Values estimated by a neural network for known or invented materials:

With ML-HSE06, we obtain for ScRhO3 [Cmcm] a predicted band gap of 3.02 eV.